Surrogate-model predictions

We ran ML-estimated r²SCAN+rVV10 on Nb3Se4(10-10) deposited on HfSiS(001) and found that its ideal work of separation (W_sep) is 1.04 J m-2.